Estimates from a network trained on simulations for materials that may not exist (not first-principles results)

Task: estimate the ML-DFT-r2SCAN result for Y₆GaCu₄Si (P3).
Answer: maximum phonon gap width Δω_max 20 cm^-1

Q: What does ML-r²SCAN+U give for FeGa₂F₈ (Cmm2)?
A: The maximum phonon gap width Δω_max is 10 cm^-1.

Task: estimate the ML-DFT-r2SCAN result for Rb₄Ta₃Cu₃Sb₉ (F4̄3m).
Answer: maximum phonon gap width Δω_max 20 cm^-1

Q: What does ML-DFT-r2SCAN give for Mn₂TaSn (Fm3̄m)?
A: The maximum phonon gap width Δω_max is 3 cm^-1.

Q: What does ML-r²SCAN+U+rVV10 give for Rb₂MnCl₄ (I4/mmm)?
A: The maximum phonon gap width Δω_max is 5 cm^-1.

Q: What does ML-r²SCAN+U give for CoAuO₄ (I4₁md)?
A: The maximum phonon gap width Δω_max is 124 cm^-1.

Task: estimate the ML-r²SCAN+rVV10 result for AgAuAl2Se4 (I-4).
Answer: maximum phonon gap width Δω_max 89 cm^-1

Q: What does ML-r²SCAN+U give for ZrPSe₄ (Cm)?
A: The maximum phonon gap width Δω_max is 75 cm^-1.

Task: estimate the ML-DFT-r2SCAN result for Cu₇Ni₆Ir₄Pd₃ (Pmmm).
Answer: maximum phonon gap width Δω_max 0 cm^-1

Q: What does ML-DFT-r2SCAN give for Lu₂Mo₃O₁₂ (C2/c)?
A: The maximum phonon gap width Δω_max is 148 cm^-1.

Q: What does ML-r²SCAN+U+rVV10 give for NbCl3 (P-1)?
A: The maximum phonon gap width Δω_max is 18 cm^-1.

Task: estimate the ML-DFT-r2SCAN result for KYZrS₄ (P3).
Answer: maximum phonon gap width Δω_max 7 cm^-1